Surrogate-model predictions

estimated r2SCAN+rVV10 gives P63/mmc Zr2InN(0001) on P-6m2 WC(10-10) a work of separation W_sep of 5.6 J m⁻².
estimated r2SCAN+rVV10 predicts that trigonal Er₂O₂Se(0001)/trigonal Ho₂O₂Se(011̄1) has a work of separation W_sep of 1 J m⁻².
estimated r2SCAN+rVV10 gives P-62m Pt2Ge(10-10) on C2/c ZnSiO3(110) (remark: this method failed a lab check: work of separation) a work of separation W_sep of 1.2 J m⁻².
estimated r2SCAN+rVV10 predicts that trigonal ZrTe₂(0001)/antifluorite Ir₂P(111) has a work of separation W_sep of 1.5 J m⁻².
estimated r2SCAN+rVV10 predicts that orthorhombic NbB(111)/tetragonal AgAlS₂(101) (remark: this method failed a lab check: work of separation) has a work of separation W_sep of 1.8 J m⁻².
estimated r2SCAN+rVV10 gives B₂₇-TiB(101)/rhombohedral Ba₂PCl(011̄2) (remark: this method failed a lab check: work of separation) a work of separation W_sep of 1.9 J m⁻².
estimated r2SCAN+rVV10 predicts that orthorhombic Ta₅B₆(010)/cubic CdSe(110) (remark: this method failed a lab check: work of separation) has a work of separation W_sep of 1.2 J m⁻².
estimated r2SCAN+rVV10 gives spinel Ag₂MoO₄(110)/tetragonal CdZnTe₂(112) [zincblende (110)] a work of separation W_sep of 0.8 J m⁻².
estimated r2SCAN+rVV10 gives P4/mcc TaTe4(110) on Fm-3m Cu(111) a work of separation W_sep of 1.1 J m⁻².
estimated r2SCAN+rVV10 predicts that the Li-terminated LiAlO₂(101)/Os(0001) interface (remark: this method failed a lab check: a work of adhesion's change between two substrates) has a work of separation W_sep of 0.9 J m⁻².
estimated r2SCAN+rVV10 predicts that hexagonal C(0001)/orthorhombic FeB(110) has a work of separation W_sep of 0.1 J m⁻².
estimated r2SCAN+rVV10 gives Fm-3m ZrN(100) on I4/mmm Mn2Au(103) a work of separation W_sep of 2 J m⁻².
estimated r2SCAN+rVV10 gives cubic TiC(100)/tetragonal MgSiAs₂(101) (remark: this method failed a lab check: work of separation) a work of separation W_sep of 1 J m⁻².
estimated r2SCAN+rVV10 gives R-3m CdCl2(0001) on R-3m Ba2NF(0001) a work of separation W_sep of 0.6 J m⁻².
estimated r2SCAN+rVV10 gives rock-salt TbAs(100)/orthorhombic Cu₂GeTe₃(010) a work of separation W_sep of 0.6 J m⁻².
estimated r2SCAN+rVV10 gives Fm-3m Cs2PtCl6(100) on P21 HfZrO4(001) [ferroelectric hafnia (100)] a work of separation W_sep of 0.2 J m⁻².
estimated r2SCAN+rVV10 predicts that cubic ScAl₃(110)/cubic Laves phase HfMo₂(100) has a work of separation W_sep of 3.7 J m⁻².
estimated r2SCAN+rVV10 gives cubic Nb₃Pt(111)/hexagonal ZnS(101̄0) (remark: this method failed a lab check: work of separation) a work of separation W_sep of 2.5 J m⁻².
estimated r2SCAN+rVV10 gives tetragonal HfSiS(001)/orthorhombic LaRh(010) a work of separation W_sep of 1.2 J m⁻².
estimated r2SCAN+rVV10 predicts that hexagonal MnSb(101̄1)/orthorhombic Na₂PtO₂(011) (remark: this method failed a lab check: work of separation) has a work of separation W_sep of 0.7 J m⁻².
estimated r2SCAN+rVV10 gives orthorhombic CsS(101)/rhombohedral SnSb₂Te₄(0001) a work of separation W_sep of 0.2 J m⁻².
estimated r2SCAN+rVV10 predicts that Y(0001) on PtCoO2(11−20) (delafossite structure) (remark: this method has passed no lab check, and failed one on pairs that react) has a work of separation W_sep of 4.7 J m⁻².
estimated r2SCAN+rVV10 gives tetragonal NbTe₄(100)/TiO₂(110) (P4₂/mnm) (remark: this method failed a lab check: work of separation) a work of separation W_sep of 0.4 J m⁻².
estimated r2SCAN+rVV10 predicts that rhombohedral Bi(011̄2)/fluorite-type DyH₂(110) has a work of separation W_sep of 1 J m⁻².
estimated r2SCAN+rVV10 gives Fm-3m CoSi2(111) on P6/mmm YCu5(10-10) a work of separation W_sep of 2.9 J m⁻².
estimated r2SCAN+rVV10 predicts that P21/m HfTe3(001) on Fd-3m ZnFe2O4(100) (remark: this method failed a lab check: work of separation) has a work of separation W_sep of 0.4 J m⁻².
estimated r2SCAN+rVV10 gives cubic SrTiO₃(100)/cubic ScAuSn(100) a work of separation W_sep of 1.3 J m⁻².
estimated r2SCAN+rVV10 gives P63/mmc AuSn(10-10) on R-3m Bi3Se4(0001) a work of separation W_sep of 0.5 J m⁻².
estimated r2SCAN+rVV10 gives hexagonal GaS(0001)/cubic CdTe(111)B a work of separation W_sep of 0.2 J m⁻².
estimated r2SCAN+rVV10 gives monoclinic Nb₂Se(001)/rock-salt CdO(100) (remark: this method failed a lab check: work of separation) a work of separation W_sep of 1.6 J m⁻².
estimated r2SCAN+rVV10 gives Pnma Ru2Si(010) on Cmcm HfSi2(010) a work of separation W_sep of 4.4 J m⁻².
estimated r2SCAN+rVV10 predicts that orthorhombic Na₃AgO₂(001)/tetragonal HfO₂(100) has a work of separation W_sep of 1.2 J m⁻².